Estimates, from a fitted model

Columns: ML-estimated modulus of elasticity [gigapascals]; ML-estimated ΔH_f [eV/atom]; ML-estimated hardness H [GPa]; ML-estimated Debye temperature Θ_D [K]; ML-estimated T_m [K]
Al12Ti is 110 -0.15 3.21 461 1000
Bi2Se0.75Te0.25O5 (space group No. 39) is 60 -1.20 2.51 231 1100
GaV3N is 220 -0.74 8.2 454 1700
Pt0.7Rh0.3 is 230 0.02 0.83 300 1900
Ti0.7V0.3C is 480 -0.85 32.3 904 2900
FeI1.96Br0.04 is 25 -0.41 1.01 137 860
Mo2O7Sr (space group No. 2) is 62 -2.35 3.51 302 1200
HfTi4SbC4 is 290 -0.92 12.1 542 2600
GeMnPd5 is 160 -0.43 3.95 285 1400
BC2Ti is 460 -0.40 28.8 998 2400
FeSe4Ta is 59 -0.67 2.31 202 1400
Ti1.48Cu2Ge1.52 (space group No. 136) is 190 -0.42 5.9 411 1500
Si0.7Ge0.3C1.017Mg0.015 is 400 -0.18 26.9 929 2400
Ta5.15Ti2.85O0.02 (space group No. 229) is 100 -0.03 3.44 207 2300
C2CePd is 140 -0.37 8.1 328 1800
CNb4P4Ti is 300 -1.05 9.0 543 2400